Estimated by a model fitted to DFT

Calculations on a Ta2B(001)/PrOBr(001) stack with ML-predicted r²SCAN+rVV10 (remark: this method failed a lab check: work of separation) yield an interfacial work of separation of 0.81 J m⁻².

Calculations on Mg(0001) on NaCl(001) with ML-predicted r²SCAN+rVV10 (remark: this method failed a lab check: a work of adhesion's change between two substrates) yield an interfacial work of separation of 0.2 J m⁻².

With ML-predicted r²SCAN+rVV10, we obtain for a PdAs2(100)/VTc(100) stack an interfacial work of separation of 3.71 J m⁻².

Calculations on a NdGa2(0001)/SiSe2(100) stack with ML-predicted r²SCAN+rVV10 (remark: this method failed a lab check: work of separation) yield an interfacial work of separation of 1.62 J m⁻².

Calculations on Pm-3m PdCu3(100) on P-3m1 SrMg2N2(10-11) with ML-predicted r²SCAN+rVV10 (remark: this method failed a lab check: work of separation) yield an interfacial work of separation of 1.48 J m⁻².

Calculations on Pm-3m ErMg(111) on P-3m1 ZrSe2(0001) with ML-predicted r²SCAN+rVV10 (remark: this method failed a lab check: work of separation) yield an interfacial work of separation of 2.17 J m⁻².

With ML-predicted r²SCAN+rVV10, we obtain for I4/m Ga2Te5(121) on I4/mmm Rb2HgO2(001) an interfacial work of separation of 0.28 J m⁻².

With ML-predicted r²SCAN+rVV10, we obtain for a MoP(0001)/MgH2(100) stack (remark: this method failed a lab check: work of separation) an interfacial work of separation of 2.32 J m⁻².

Calculations on an Ir(111)/YGe(010) stack with ML-predicted r²SCAN+rVV10 yield an interfacial work of separation of 3.91 J m⁻².

With ML-predicted r²SCAN+rVV10, we obtain for a PrPt2(111)/GaPO4(0001) stack (remark: this method failed a lab check: work of separation) an interfacial work of separation of 2.98 J m⁻².

Calculations on a V3S(110)/CdTe(110) stack with ML-predicted r²SCAN+rVV10 (remark: this method failed a lab check: work of separation) yield an interfacial work of separation of 1.09 J m⁻².

With ML-predicted r²SCAN+rVV10, we obtain for a Ru4Si3(010)/FeNi3(111) stack an interfacial work of separation of 4.29 J m⁻².